Q: What does ML-r2SCAN+rVV10 give for rhombohedral NiAl2Cr3S8 [R3m]?
A: The effective mass of electrons is 2.03 m0.